formula; theory; remark; εs
amorphous Zn85Si9Y6 oxide; ML-r2SCAN meta-GGA; a learned potential made the glass; 12.0
amorphous Mo91In9 oxide; ML-r2SCAN meta-GGA; a learned potential made the glass; 12.8
amorphous Hf0.45Ag0.24Se0.31; ML-r2SCAN meta-GGA; a learned potential made the glass; 19.0
amorphous W0.74La0.26O2.61; ML-r2SCAN meta-GGA; a learned potential made the glass; 11.9
amorphous Mg81N19 oxide; ML-r2SCAN meta-GGA; a learned potential made the glass; 10.2
amorphous Zr0.61Mg0.22Ti0.17O1.78; ML-r2SCAN meta-GGA; a learned potential made the glass; 22.1
amorphous In0.69P0.17Sr0.14O1.6; ML-r2SCAN meta-GGA; a learned potential made the glass; 13.6
amorphous B50Zr22Hf14Mg14 oxide; ML-r2SCAN meta-GGA; a learned potential made the glass; 10.8
amorphous Ti0.59Si0.24Sc0.17O1.915; ML-r2SCAN meta-GGA; a learned potential made the glass; 17.5
amorphous Ta0.19Zr0.15Sb0.17Se0.49; ML-r2SCAN meta-GGA; a learned potential made the glass; 21.7
amorphous Hf38Ge28Zr18Al16 oxide; ML-r2SCAN meta-GGA; a learned potential made the glass; 14.4
amorphous Fe52Si48 oxide; ML-r2SCAN meta-GGA; a learned potential made the glass; 7.22
amorphous Al0.52Zn0.48O1.26; ML-r2SCAN meta-GGA; a learned potential made the glass; 10.0
amorphous Zn0.5Ga0.35Zr0.15O1.325; ML-r2SCAN meta-GGA; a learned potential made the glass; 14.2
amorphous Zr0.62Hf0.32Lu0.06O1.97; ML-r2SCAN meta-GGA; a learned potential made the glass; 21.9
amorphous Ge15Sb29Mo47S9; ML-r2SCAN meta-GGA; a learned potential made the glass; 20.4